Estimated by a model fitted to DFT

3C-SiC, C_Si-Se_Si complex by estimated HSE06 (remark: shallow levels aren't counted) → thermodynamic charge transition level (+2/+1) from the valence band 1.49 eV
α-SnO, first-neighbour pair formed by In occupying one Sn site and Sc at a site normally held by Sn by estimated HSE06 (remark: shallow levels aren't counted) → 0/-2 level, VBM-referenced 0.51 eV
corundum (Al2O3), Al atom occupying an O site next to an extra, interstitial H atom by ML-HSE06 (remark: shallow levels aren't counted) → (0/-2) level measured from the valence band maximum 6.53 eV
hafnon, HfSiO4, substitutional Ga on the Hf site with P occupying one Hf site as its nearest neighbour by ML-predicted HSE06 (remark: shallow levels aren't counted) → ε(-2/-4) referenced to the valence band edge 6.13 eV